Properties predicted by machine learning for real and hypothetical materials:

Task: estimate the ML-HSE06 hybrid DFT result for Co1 Sc2 Se4(101) surface (space group Pnma) (from the bulk band edges).
Answer: IP 6.3 eV

Task: estimate the ML-HSE06 hybrid DFT result for Al1 Cr1 La3 S7(10-1) surface (space group P21) (from the bulk band edges).
Answer: IP 5.0 eV

Task: estimate the ML-r²SCAN+rVV10 result for Ag1 B1 Hg2 S4(110) surface (space group I-42m) (from the bulk band edges).
Answer: IP 5.9 eV

Task: estimate the ML-HSE06 hybrid DFT result for potassium chlorostannate(101) surface (space group P4/mnc) (from the bulk band edges).
Answer: IP 8.0 eV

Q: What does ML-r2SCAN meta-GGA give for the (101) surface of Gd2ZrO5 (space group Pnma) (from the bulk band edges)?
A: The IP is 6.0 eV.

Task: estimate the ML-r²SCAN+rVV10 result for Na2 Pb3 S4(001) surface (space group C2/m) (from the bulk band edges).
Answer: IP 4.3 eV

Task: estimate the ML-HSE06 hybrid DFT result for Ge1 S4 Tl1 Y1(10-1) surface (space group P21/m) (from the bulk band edges).
Answer: IP 5.9 eV

Task: estimate the ML-r²SCAN+rVV10 result for silver antimony disulfide(331) surface (space group Fd-3m) (from the bulk band edges).
Answer: IP 4.8 eV

Q: What does ML-HSE06 hybrid DFT give for the (312) surface of Mg16BeTeS16 (space group I212121) (from the bulk band edges)?
A: The IP is 6.4 eV.

Task: estimate the ML-HSE06 hybrid DFT result for Ag3 Cl4 F3 Sr2(010) surface (space group Pmm2) (from the bulk band edges).
Answer: IP 7.1 eV

Q: What does ML-r²SCAN+rVV10 give for Se5 Y2 Zn2(001) surface (space group P-4m2) (from the bulk band edges)?
A: The IP is 5.8 eV.

Q: What does ML-HSE06 hybrid DFT give for Ca2 O12 Rb6 Tc1 U1 Yb2(010) surface (space group C2/m) (from the bulk band edges)?
A: The IP is 2.5 eV.

Q: What does ML-HSE06 hybrid DFT give for the (103) surface plane of cesium hexafluorostannate(IV) (space group I4/mmm) (from the bulk band edges)?
A: The IP is 10.2 eV.

Task: estimate the ML-r²SCAN+rVV10 result for the (11-1) surface of Mg3Ga2Si2GeP8 (space group C2/c) (from the bulk band edges).
Answer: IP 5.4 eV

Task: estimate the ML-r2SCAN meta-GGA result for Ge3 O8 Sn1(010) surface (space group P-1) (from the bulk band edges).
Answer: IP 8.2 eV

Q: What does ML-HSE06 hybrid DFT give for Ca1 F32 K10 Ni2 Ti4(010) surface (space group P21/c) (from the bulk band edges)?
A: The IP is 8.1 eV.